Estimates, from a fitted model

ML-estimated mean atomic volume [Å³/atom]
AgMo₂Ge₂O₁₂, 14.15
monoclinic Pt₂Pr₇N₄ (P2₁/c), 20.7
Hg₃HfH₃I₄Cl₃, 27.4
Ag₂MgYb, 21.5
CoSb6S2O16, 14.76
Rb₂MnCl₄.₈Pd₁.₂, 27.0
PbNi₃V₂Cl₂O₈, 13.83
Al₆Sr₄O₁₂Se, 17.06
AgTe2O6, 13.07
Zn0.97Sr0.0014Ca0.006Mg0.0126Fe0.01O3C, 9.53
SnCsB₅O₁₁F, 12.91
Ga₆Rb₂Ge₃Te₁₄, 33.0
LiSr3Ru2O9, 12.40
Ir3In2S2, 17.85
monoclinic CoH₈C₂SBr₂O₄ (P2₁/c), 12.31
Rb₃BSb₄O₁₃, 14.81
In₃KSe₂O₆F₆, 15.46
Cu₅V₃KS₁₃, 21.1
BaMn2Nb2O8, 12.77
CsH₄RuC₄O₁₀, 13.14
NaCsFeAsO4F, 15.96
Ti₂Te₃H₅N₂F₉, 13.95
AuGaTb, 20.4